Properties predicted by machine learning for real and hypothetical materials (not first-principles results):

ML-PBEsol run on MgRu₆P₄ (magnesium ruthenium phosphide) (space group #187) finished: B0 = 248 GPa
an ML model of a learned potential run on amorphous germanium-antimony-tellurium (26 at.% Ge, 7 at.% Sb and 67 at.% Te) finished: dens. = 5.50 g/cm^3
ML-r2SCAN+rVV10 with HSE06 band edges run on NiAl (110)/PbF₂ (110) (fluorite structure) finished: electron barrier height = 2.05 eV
ML-r2SCAN+rVV10 run on amorphous C95H5 at 3.365 g/cm³ (remark: a learned potential made the glass) finished: ΔEf = 0.57 eV atom⁻¹
ML-r2SCAN, quasi-harmonic to first order run on LaGaO3 (space group Pm-3m) finished: mean linear thermal expansion coefficient at 300 K from r2SCAN = 11.2 ppm/K
ML-r2SCAN run on TiGe₂ deposited on AlSb (001) finished: interfacial energy = 1.13 J/m^2
an ML model of a dielectric-dependent hybrid + SOC run on β-AlIn₀.₅Ga₀.₅O₃/β-(Al₀.₂₅Ga₀.₇₅)₂O₃ heterojunction (substrate: β-Al₁.₅In₀.₂₅Ga₀.₂₅O₃(010)) (remark: this method failed a lab check) finished: conduction-band edge of β-Al₀.₅Ga₁.₅O₃ above that of β-AlIn₀.₅Ga₀.₅O₃ = 0.54 eV
ML-DD-RSH-CAM run on InTa3(PO4)6 (space group Pc), O on P's site (remark: further charges may be stable) finished: charge-state transition level (0/+1) referenced to the VBM = 3.14 eV
ML-r2SCAN+rVV10 run on monolayer PdSe2 on CoSi2(111) finished: unrelaxed work of separation W_sep = 2.07 J/m^2
ML-r2SCAN run on face-centered cubic gold, single gallium impurity atom finished: solution enthalpy referenced to the pure solute element = -0.22 eV
ML-r2SCAN run on ScKSeS (space group #160) (remark: without LO-TO splitting) finished: highest optical phonon frequency at Γ = 302 cm⁻¹
ML-r2SCAN run on (112̄0)-oriented InGe₈P surface (space group #160) finished: ionization energy = 4.84 eV
ML-r2SCAN+rVV10 run on Te₀.₅₇Sb₀.₃₃S₀.₁ glass (remark: a learned potential made the glass) finished: ΔEf = -0.01 eV atom⁻¹
ML-r2SCAN run on largely disordered Tc₃Zr–amorphous Al₂O₃ interface (remark: a learned potential made the glass; this method failed a lab check) finished: effective work function (EWF) = 4.05 eV
ML-r2SCAN+U run on Mo₃Cr₂Rb₉K₆F₃₀ (space group #11) finished: mh* = 36 mₑ
ML-r2SCAN+rVV10 run on Si₀.₆₉Ga₀.₁₁Hf₀.₁Mg₀.₁Ox glass (remark: a learned potential made the glass) finished: Young's modulus (Y) = 75 GPa